Surrogate-model predictions

crystal & case & functional & result \\
\hline
gallium(III) nitride (GaN) & pair made of an arsenic atom occupying a gallium lattice site and vanadium at an interstitial site & estimated hybrid DFT (HSE06) & E$_b$ (isolated defects minus complex) for As$_{Ga}^{2+}$ + vanadium$_{i}^{2+}$ → (As$_{Ga}$-vanadium$_{i}$)$^{4+}$ -1.49 eV \\
baddeleyite (zirconium oxide) & arsenic–vacancy defect pair (As$_{O}$–Va$_{O}$) & estimated hybrid DFT (HSE06) & E$_b$ (isolated defects minus complex) for As$_{O}^{+}$ + Va$_{O}^{2+}$ → (As$_{O}$-Va$_{O}$)$^{3+}$ 0.97 eV \\